We used a machine-learned model to estimate what the named method would give for every value below; these are not calculations or measurements. Some random noise has been added.

The short answer is that the ML-predicted r2SCAN minimum segregation energy (interface minus semiconductor interior, at the most favourable site) for a substitutional P atom in the interfacial region of amorphous TiO2/Ge(001) (remark: an idealized interface; a learned potential made the glass) is -0.9 eV.
Q: What is the ML-predicted r2SCAN bulk-to-interface segregation energy for one Pd atom in an interstitial position at the Si(110) face beneath a layer of Zr3Cu4Si2 (remark: an idealized interface)? A: -2.28 eV.
The ML-predicted r2SCAN data give the interface segregation energy (referenced to the dopant inside the semiconductor, negative if the best interface site attracts it) for the Sr/Si(111) interface with an extra Zn atom between lattice sites (remark: an idealized interface) as -2.55 eV.
For the Ag_i defect at the Si(001) face beneath a layer of YPb2 (remark: an idealized interface), the dopant segregation energy (positive if the dopant prefers the semiconductor interior to every interface site) expected from ML-predicted r2SCAN is about -1.9 eV.
Result for Sc at an interstitial site at the Ti/Si(001) interface (remark: an idealized interface), ML-predicted r2SCAN level, energy of segregation (dopant at the optimal interface site minus dopant in the semiconductor): about -3.3 eV.
